ML estimates for known or invented materials (not first-principles results).

ML-HSE06+SOC gives the GaN–CdZnO (Cd content 18.75%) heterointerface on In0.375Al0.5Ga0.125N(10−10) (remark: this method failed a lab check) a valence band offset of GaN with respect to Cd0.1875Zn0.8125O of 0.0 eV.